Formula	Space group	System	Theory	Remark	Result
Bi2O3	Fd-3m	Cl on O's site	ML-DD-RSH-CAM	further charges may be stable	trap level E_t − E_v (1+/0) 3.54 eV
RbSn2(PO4)3	R-3	Ba on Rb's site, in the growth that favours it most	ML-r2SCAN with HSE06 band edges	further charges may be stable	midgap formation energy -0.37 eV
Sr3AlSb3	Cmce	Eu on Sr's site, in the growth that favours it most	ML-r2SCAN+rVV10 with HSE06 band edges	further charges may be stable	midgap formation energy 0.26 eV
CoF2O6S2Se2	Pnnm	at 300 K	ML-r2SCAN+U	-	lattice thermal conductivity κ_pure of isotopically pure material 1.23 W/m·K